# Predictions of a model fitted to DFT for real and hypothetical materials (not simulated directly)

| compound | symmetry | method | mean linear thermal expansion coefficient at 300 K from r2SCAN [×10⁻⁶ K⁻¹] |
|---|---|---|---|
| SrBe2Si2O7 | Pmn21 | ML-r2SCAN, quasi-harmonic to first order | 8.5 |